Values estimated by a neural network for known or invented materials.

[an ML model of a dielectric-dependent hybrid+SOC] β-Al0.25Ga1.75O3/β-Al0.75In0.5Ga0.75O3 heterojunction on β-Al0.75Ga1.25O3(−201) (remark: this method failed a lab check): valence band step from β-Al0.75In0.5Ga0.75O3 to β-Al0.25Ga1.75O3 = -0.4 eV
[ML-r2SCANh] Ag2Fr3K3O12Pb4 (P-3m1, #164): high-frequency relative permittivity = 4.1
[ML-r2SCAN+rVV10] two-layer Cr3S4 slab (remark: this method failed a lab check): work of separation W_sep = 0.37 J/m²
[ML-r2SCAN] a-SiO2/a-HfO2 (oxide layer: 75% V + 25% Ba) (remark: a learned potential made the glass; this method failed a lab check; the HfO2 is largely crystalline): Vth shift = -0.59 V